Estimates, from a fitted model

Similarly, the ML-estimated bandgap of F-43m In5.8Al0.2SbP5 is 1.00 eV.
Similarly, the ML-estimated bandgap of Sr2LuNbS6 is 1.63 eV.
Similarly, the ML-estimated bandgap of Zn0.78Co0.22O is 3.24 eV.
Similarly, the ML-estimated bandgap of H2MnSnO4 is 3.43 eV.